About these data: all values are estimated by a machine-learned model of the named method and are neither calculated nor measured. Some random noise has been added.

Evaluating the film-substrate work of separation (including relaxation, with the impurity remaining on the surface where it is more stable) for a layer of In(101) on a substrate of Sr-terminated SrMoO$_3$(001) with nitrogen at a dose of 3.8e14 cm^-2 sandwiched between them (remark: not checked against measurements) with surrogate r²SCAN gives 0.7 J/m².
Note on C49-structured TiSi$_2$(010) coated with Au(111), with an amount of sulfur equivalent to 2/3 ML at the boundary (remark: this method has passed no lab check, and failed one on pairs that react): interfacial work of separation with surrogate r2SCAN+rVV10 is 0.4 J/m².
For the Cd(0001)/B-terminated AlB$_2$(0001) junction incorporating 7.4 phosphorus atoms per square nanometre (remark: this method has passed no lab check, and failed one on pairs that react), the work of adhesion (energy per area to part the interface into relaxed surfaces, leaving the impurity where the energy is lower) expected from surrogate r2SCAN+rVV10 is 0.4 J/m².
Turning to the interface between RuAl(110) and WC-terminated W$_2$C(110) containing a sheet density of 7.5e14 silicon atoms per cm² (remark: not checked against measurements), the surrogate r²SCAN relaxed separation work amounts to about 3.2 J/m².
Density functional theory with surrogate r2SCAN+rVV10 puts the work of separation (relaxed, with the impurity staying on whichever surface gives the lower energy) for a film of In(101) on SrO(001) with titanium at an areal density of 8.4 nm^-2 at the interface (remark: this method failed a lab check: a work of adhesion's change between two substrates) at 1.8 J/m².
Result for the Ti(0001)/Ga-terminated Ti$_2$GaC(0001) junction incorporating manganese at 0.14 monolayer coverage (remark: this method has passed no lab check, and failed one on pairs that react), surrogate r2SCAN+rVV10 level, work of adhesion (energy per area to part the interface into relaxed surfaces, leaving the impurity where the energy is lower): 4.04 J/m².
